Machine-learning estimates, not calculations

crystal, space group, case, method, remark, result
m-hafnia, -, defect pair of phosphorus on the hafnium site and interstitial manganese, ML-estimated HSE06, -, binding energy (positive if they attract) (P_Hf(+1) + Mn_i(+3) → P_Hf–Mn_i(+4)) 0.82 eV
alpha-quartz silica, -, defect pair of tin on the silicon site and a silicon vacancy, estimated HSE06, -, binding energy (positive if they attract) (Sn_Si(0) + v_Si(-1) → Sn_Si–v_Si(-1)) 2.68 eV
wurtzite zinc oxide, "P63mc, no. 186", defect pair of rhenium on the zinc site and tantalum on the zinc site, estimated HSE06, -, binding energy (positive if they attract) (Fermi level at the valence band's top) -2.99 eV
diamond-cubic Ge, Fd-3m, interstitial Be next to interstitial C, surrogate HSE06, shallow levels aren't counted, transition level above valence band (+1/0) 0.23 eV
4H-silicon carbide, -, defect pair of chlorine on the carbon site and interstitial manganese, ML-HSE06, -, binding energy (positive if they attract) (Cl_C(+1) + Mn_i(0) → Cl_C–Mn_i(+1)) 1.24 eV
α-Al2O3, R-3c, C on O's site next to interstitial O, estimated HSE06, shallow levels aren't counted, transition level below conduction band (-1/-2) 2.74 eV
rutile germania, "P42/mnm, no. 136", defect pair of barium on the germanium site and the oxygen self-interstitial, estimated HSE06, shallow levels aren't counted, transition level above valence band (-2/-4) 3.72 eV
wurtzite gallium nitride, -, defect pair of carbon on the gallium site and chlorine on the nitrogen site, ML-HSE06, -, binding energy (positive if they attract) (Fermi level at the conduction band's bottom) 2.25 eV
cubic diamond (carbon), -, defect pair of a selenium substitutional and a silicon substitutional, ML-predicted HSE06, -, binding energy (positive if they attract) (Se_C(0) + Si_C(0) → Se_C–Si_C(0)) -0.66 eV
BN, F-43m, C on B's site next to Li on B's site, ML-HSE06, -, binding energy (positive if they attract) (C_B(+1) + Li_B(0) → C_B–Li_B(+1)) 0.72 eV
molybdenite (molybdenum disulphide), "P63/mmc, no. 194", defect pair of sodium on the molybdenum site and silicon on the molybdenum site, ML-estimated HSE06, shallow levels aren't counted, transition level above valence band (-2/-3) 1.07 eV
ordered Hf0.5Zr0.5O2, "Pc, no. 7", "defect pair of beryllium on the zirconium site and carbon on the oxygen site, atomically ordered alloy", ML-HSE06, shallow levels aren't counted, transition level above valence band (+4/+2) 2.74 eV
sphalerite (zinc sulphide), -, defect pair of fluorine on the sulfur site and fluorine on the sulfur site, surrogate HSE06, shallow levels aren't counted, transition level above valence band (0/-2) 3.23 eV
BeO, P63mc, "Ti migration by the interstitial mechanism, wurtzite, charge 0", ML-HSE06, -, migration barrier 1.14 eV
monoclinic zirconium dioxide, "P21/c, no. 14", defect pair of scandium on the zirconium site and interstitial beryllium, estimated HSE06, shallow levels aren't counted, transition level above valence band (+1/-1) 4.55 eV
zinc-blende CdTe, F-43m, Al on Cd's site next to Ba on Cd's site, surrogate HSE06, -, binding energy (positive if they attract) (between neutral defects) 0.19 eV
rutile titanium dioxide, -, defect pair of arsenic on the titanium site and copper on the titanium site, ML-predicted HSE06, -, binding energy (positive if they attract) (As_Ti(+1) + Cu_Ti(-1) → As_Ti–Cu_Ti(0)) 0.32 eV
diamond cubic silicon, "Fd-3m, no. 227", defect pair of interstitial chromium and interstitial lithium, ML-predicted HSE06, -, binding energy (positive if they attract) (Cr_i(0) + Li_i(+1) → Cr_i–Li_i(+1)) 0.34 eV
LAO, "R-3c, no. 167", "migration of the germanium interstitial, rhombohedral, q = +2", ML-estimated r²SCAN, -, migration barrier 1.63 eV
tin dioxide, "P42/mnm, no. 136", "migration of the silicon interstitial, rutile, q = +2", surrogate r²SCAN, -, migration barrier 1.09 eV
nickel disilicide, "Fm-3m, no. 225", "hafnium–vacancy pair moving on the nickel sublattice, fluorite-type", ML-predicted r²SCAN, -, migration barrier 2.95 eV
Cu2O, Pn-3m, Cd on Cu's site next to W on Cu's site, ML-HSE06, shallow levels aren't counted, transition level above valence band (+1/0) 1.29 eV
zinc-blende gallium arsenide, -, defect pair of barium on the gallium site and oxygen on the arsenic site, ML-HSE06, shallow levels aren't counted, transition level above valence band (0/-2) 1.26 eV
iridium, "Fm-3m, no. 225", "niobium–vacancy pair moving on the iridium sublattice, fcc", estimated r²SCAN, -, migration barrier 2.44 eV